However they are worded, all statements below give machine-learned estimates of the named method's results, not calculations or measurements. Some random noise has been added.

Applied to an extra Mn atom between lattice sites at the Si(110) face beneath a layer of Pt7Cu (remark: an idealized interface), ML-r2SCAN gives the interfacial segregation energy as -1.5 eV.
Estimated incremental interstitial binding energy for the defect in Si made by adding the O_i defect to a vacancy with one Zn on neighbouring lattice sites (remark: all defects neutral) (ML-HSE06): about 2.28 eV.
When the first-neighbour pair formed by one Ta atom in an interstitial position and the Ru-on-Si substitution in SiGe, ordered as zinc blende (the real alloy is random) (remark: all defects neutral) is treated with ML-HSE06, the pairwise binding energy is 2.1 eV.
For a single Au interstitial where Ru2Si meets SiGe(110) (remark: an idealized interface), the best-site segregation energy (interface minus semiconductor interior) at the ML-r2SCAN level of theory is -2.4 eV.
Question: For a single Ag interstitial in the first coordination shell of Co on a host lattice site in silicon, what is the binding energy (cost of moving the two defects far apart, all species neutral) in ML-HSE06? Answer: 1.85 eV.
With ML-r2SCAN, the work of separation (relaxed, with the impurity staying on whichever surface gives the lower energy) for an overlayer of Bi(0001) on Pd2Si(0001) (Fe2P structure) with 1.56 ML of N at the buried interface (remark: not checked against measurements) is 0.1 J/m2.
The ML-r2SCAN functional places the energy of segregation (dopant at the optimal interface site minus dopant in the semiconductor) for a single Hf interstitial at the plane of contact between Ir (fcc) and Si(001) (remark: an idealized interface) at -3.87 eV.
Density functional theory with ML-r2SCAN puts the interfacial segregation energy for Be5Au on Si(110) with substitutional As at the interface (remark: an idealized interface) at -0.7 eV.
Question: For Pt(111) on MgGa2O4(001) (spinel structure) with 4.3 atoms of O per square nanometre trapped beneath the film (remark: this method failed a lab check: a work of adhesion's change between two substrates), what is the relaxed work of separation (impurity left on the energetically preferred surface) in ML-r2SCAN+rVV10? Answer: about 0.6 J/m².
Question: For TiN(001) deposited over Cl at a coverage of 1/3 ML on Pd2Si(11-21) (Fe2P structure) (remark: this method has passed no lab check, and failed one on pairs that react), what is the work of separation (relaxed separated slabs minus the joined interface, per unit area, with the impurity on its preferred side) in ML-r2SCAN+rVV10? Answer: about 0.77 J/m2.
For a system consisting of the product of an extra Ru atom between lattice sites falling into the Sr vacancy in tetragonal SrTiO3, the ML-HSE06 pair dissociation energy (energy needed to split the neutral pair into isolated neutral defects) is 5.3 eV.
Note on TiSi(110) (FeB structure) covered first with 1.1e15 atoms/cm² of S and then with Au(001) (remark: this method has passed no lab check, and failed one on pairs that react): work of separation with ML-r2SCAN+rVV10 is 0.54 J/m².
For the work of adhesion (energy per area to part the interface into relaxed surfaces, leaving the impurity where the energy is lower) for the interface between Ta(110) and Mn5Si3-type Ti5Si3(10-10) containing S at 13.2 atoms per nm² (remark: not checked against measurements), the ML-r2SCAN value is 2.3 J/m2.
This section concerns an interstitial Co atom in the first coordination shell of a single P atom replacing N in BN (F-43m), whose pairing energy (isolated neutral defects minus neutral pair, positive if bound) in ML-HSE06 is 1.17 eV.
For one Sc atom in place of a host In atom and Cl substituting for O on neighbouring sites in bixbyite In2O3, we find the ML-HSE06 binding energy (neutral pair relative to its separate neutral parts, positive if bound) to be 0.6 eV.
As for the Ag(111)/LaGaO3(010) (orthorhombic perovskite structure) interface after the addition of Mg at an areal density of 14.4 nm^-2 (remark: not checked against measurements), the film-substrate work of separation (including relaxation, with the impurity remaining on the surface where it is more stable) with ML-r2SCAN comes out at 1.3 J/m².
The pairing energy (isolated neutral defects minus neutral pair, positive if bound) obtained with ML-HSE06 for a complex of an extra Sc atom between lattice sites and the Bi-on-Sb substitution at nearest-neighbour separation in GaSb (F-43m) is 0.57 eV.
With exchange and correlation described by ML-HSE06, the defect binding energy (pair and separate parts all uncharged, positive means bound) for the Pt_Ga substitutional defect next to interstitial Pd in InGaAs2 (P-4m2) is 0.8 eV.
